Surrogate-model predictions

With ML-r2SCAN+rVV10, we obtain for tetragonal Mn2Au(103) on a tetragonal NbAs(101) substrate a work of separation of 2.8 J m⁻².
With ML-r2SCAN+rVV10, we obtain for Ru(0001) in contact with BeAl2O4(101) (remark: this method failed a lab check: a work of adhesion's change between two substrates) a work of separation of 1.48 J m⁻².